Estimates for ideal, clean interfaces

Formula; Method; Remark; Ideal work of separation [J/m2]
I4/mmm NbPd3(112) on P-6m2 TaN(11-20); ML-estimated r2SCAN+rVV10; -; 4.26
interface between Cu3Au(111) and YB6(111); ML-estimated r2SCAN+rVV10; this method has passed no lab check, and failed one on pairs that react; 1.9
CrB-type NiB(110)/cubic ScSe(100) interface; ML-estimated r2SCAN+rVV10; -; 2.6
tetragonal Y2BiO2(101)/MAX-phase Ti2GaN(0001) interface; ML-estimated r2SCAN+rVV10; -; 2.33
wurtzite-derived Zn2PN3(100)/cubic CuCl(110) interface; ML-estimated r2SCAN+rVV10; -; 0.31
tetragonal Sn(101)/rhombohedral RbTmS2(0001) interface; ML-estimated r2SCAN+rVV10; this method failed a lab check: work of separation; 0.3
P3221 SiO2(10-10) on P-3m1 CaMg2Bi2(0001); ML-estimated r2SCAN+rVV10; -; 1.8
orthorhombic Pd3B(001)/tetragonal Pd4Se(110) interface; ML-estimated r2SCAN+rVV10; -; 3.28
P63mc AlN(11-20) on P3121 AlPO4(10-10); ML-estimated r2SCAN+rVV10; -; 1.25
Fm-3m Co2MnGe(111) on Fm-3m Na2O(111); ML-estimated r2SCAN+rVV10; this method failed a lab check: work of separation; 1.9
bcc Ta(110)/spinel ZnCr2O4(100) interface; ML-estimated r2SCAN+rVV10; this method failed a lab check: work of separation; 3.63
Fd-3m C(111) on F-43m InP(111)B; ML-estimated r2SCAN+rVV10; -; 1.08
cubic YMg(110)/cubic GaSb(110) interface; ML-estimated r2SCAN+rVV10; this method failed a lab check: work of separation; 1.83
interface between Re(0001) and ScPO4(100); ML-estimated r2SCAN+rVV10; this method failed a lab check: a work of adhesion's change between two substrates; 0.81
tetragonal NbAs(001)/hexagonal MgB2(10-11) interface; ML-estimated r2SCAN+rVV10; -; 3.42
tetragonal CuAu(001)/orthorhombic Ni3B(010) interface; ML-estimated r2SCAN+rVV10; -; 4.22